# Output of a DFT surrogate for materials that may not exist (not simulated directly)

[ML-r2SCAN] ZnSbNdO5 (#2) (remark: 4f levels left out): estimated E_gap = 2.81 eV
[ML-HSEsol] Zr3Ge5Ti2O20 (Cmm2): estimated E_gap = 3.73 eV